Learned estimates of DFT results (not first-principles results):

According to ML-r2SCAN, Ge1 La2 Pt3 Si4 (P-1, triclinic) has a shear modulus of 62 GPa.
According to ML-r²SCAN+rVV10, In4Sn3Sb4TeSe3 (Cm) has a shear modulus of 16.3 GPa.
At the ML-PBEsol level, N1 Sc3 Zr1 (Pm-3m, cubic) shows a shear modulus of 61 GPa.
According to ML-r2SCAN, Al3 Sr3 Zn8 (Ibca, orthorhombic) has a shear modulus of 29.6 GPa.
According to ML-r²SCAN+rVV10, Al2 Bi1 Ca2 Cu4 S8 (P-1, triclinic) has a shear modulus of 26.8 GPa.
According to ML-r2SCAN, Ba1 I1 K1 Rb1 Se3 Y1 (P2_1/m, monoclinic) has a shear modulus of 14.5 GPa.
At the ML-r2SCAN level, KNpBiO6 (P312) shows a shear modulus of 18.8 GPa.
At the ML-r2SCAN level, Mg5 Ni2 Si1 (I4/mcm, tetragonal) shows a shear modulus of 32.5 GPa.